# Surrogate-model predictions for materials that may not exist

ML-r2SCAN run on C49-TiSi2/AlN (000-1) Schottky contact finished: specific interfacial energy = 2.1 J/m2